Estimates, from a fitted model

For each compound: ML-estimated Debye temperature [K]; ML-estimated bulk modulus K [GPa]; ML-estimated formation enthalpy [eV/atom]; ML-estimated linear thermal expansivity [×10⁻⁶ K⁻¹]
strontium niobium antimonide (SrNb2Sb2): 210 69 -0.55 11.5
CCr6Ni6 (No. 227): 498 226 -0.08 11.7
CdF2Co: 287 87 -1.71 16.9
GdHfSb: 213 75 -0.89 10.6
Kr0.9K0.1: 79.3 4.48 -0.71 49.6
intermetallic La2.4Ce0.6Ni1.89Sn7 (No. 65): 239 76 -0.68 14.6
GeCo2Rh: 351 218 -0.25 11.9
V4SiNi: 534 196 -0.40 9.0
intermetallic BiHg: 92.4 33.7 -0.03 22.9
TaGePt2: 175 220 -0.56 10.4
BaGdCuTe0.75S2.25: 242 53 -1.81 14.1
Ca5Ni19As12: 336 118 -0.56 14.2
intermetallic YAu3: 186 112 -0.66 15.0
intermetallic Zr0.1Ta0.9: 248 180 -0.04 6.8
CaGeN2: 515 126 -0.84 7.2
TiGeOs2: 404 272 -0.50 7.1